Properties predicted by machine learning (not calculations):

ML-r²SCAN gives the (1-20) Y6SeO12 surface (space group P1) (from the bulk band edges) an ionization potential of 6.2 eV.